Estimates for ideal, clean interfaces

Pm-3m RuAl (100) with a Pm-3m SmRh (111) overlayer by ML-predicted r2SCAN+rVV10 => interfacial work of separation 4.52 J/m2
P-3m1 La2O3 (01-11) with a R-3m HgIn (01-12) overlayer by ML-predicted r2SCAN+rVV10 (remark: this method failed a lab check: work of separation) => interfacial work of separation 0.7 J/m2
P4/nmm BaHI (001) with a Fm-3m Pt (111) overlayer by ML-predicted r2SCAN+rVV10 (remark: this method failed a lab check: work of separation) => interfacial work of separation 0.81 J/m2
NiAl(110) on TiO2(110) (rutile structure) by ML-predicted r2SCAN+rVV10 (remark: this method failed a lab check: a work of adhesion's change between two substrates) => interfacial work of separation 1.32 J/m2
Pm-3m BaZrO3(100) on C2/m HgCdO2(100) by ML-predicted r2SCAN+rVV10 => interfacial work of separation 0.93 J/m2
P21/c MoO2(010) on Fm-3m YP(100) by ML-predicted r2SCAN+rVV10 => interfacial work of separation 1.06 J/m2
P63/mmc AuSn (10-10) with a Cmcm ScGe (010) overlayer by ML-predicted r2SCAN+rVV10 => interfacial work of separation 1.49 J/m2
P42/mnm Ti2N (210) with a Pnma PtSi (100) overlayer by ML-predicted r2SCAN+rVV10 => interfacial work of separation 3.85 J/m2
Ir (111) on top of PdSi (011) by ML-predicted r2SCAN+rVV10 (remark: this method has passed no lab check, and failed one on pairs that react) => interfacial work of separation 3.72 J/m2
C2/m SrBi2O4 (100) with an I41md TaP (101) overlayer by ML-predicted r2SCAN+rVV10 (remark: this method failed a lab check: work of separation) => interfacial work of separation 0.96 J/m2
R3m KBrO3 (11-20) with an I4/mmm In (001) overlayer by ML-predicted r2SCAN+rVV10 (remark: this method failed a lab check: work of separation) => interfacial work of separation 0.42 J/m2
P-3m1 Ag2F (10-10) with a Pm-3m Pd3Sn (100) overlayer by ML-predicted r2SCAN+rVV10 => interfacial work of separation 1.78 J/m2
R-3m CuGaO2(01-12) on P4/nmm ThOTe(001) by ML-predicted r2SCAN+rVV10 => interfacial work of separation 0.41 J/m2
P-3m1 Co2AlSi2(0001) on R-3m PtCoO2(0001) by ML-predicted r2SCAN+rVV10 => interfacial work of separation 5.64 J/m2
Fm-3m ThP (100) with a Pm-3m CoAl (110) overlayer by ML-predicted r2SCAN+rVV10 => interfacial work of separation 2.29 J/m2
Mg(0001) on TaN(11−20) (ε-TaN structure) by ML-predicted r2SCAN+rVV10 (remark: this method has passed no lab check, and failed one on pairs that react) => interfacial work of separation 2.03 J/m2